MoSSe monolayer (S side down) supported on Td-MoTe₂ | ML-r²SCAN+rVV10 | unrelaxed interfacial cleavage energy: 0.28 J/m^2
SrHfO3/BaSnO3 on K0.5Ag0.5TaO3(001) | an ML model of a dielectric-dependent hybrid+SOC (remark: this method failed a lab check) | barrier height for electrons going from SrHfO₃ to BaSnO₃: -2.97 eV
C8H6Br2O (space group P212121), (001) surface, from the bulk band edges | ML-r²SCAN | VBM depth below vacuum: 5.78 eV
Fe₈OsBe₆Si₉ (space group Cmmm) | ML-r²SCAN | electrical resistivity at 300 K: 19.2 μΩ cm
hexagonal WSe₂ (0001) on top of cubic BaTe (100) | ML-r²SCAN+rVV10 (remark: this method failed a lab check) | interfacial work of separation: 0.31 J/m^2
amorphous Dy58Al23Si19 oxide | an ML model of a learned potential | mass density (ρ): 4.86 g cm⁻³
Cu₂CdSiSe₂S₂ (space group C2), Ir_Cu defect | ML-r²SCAN with HSE06 band edges (remark: further charges may be stable) | (+1/0) donor level above the valence band: 0.86 eV
LaVW₂ (space group Fm3̄m) | ML-r²SCAN | G-modulus: 32.7 GPa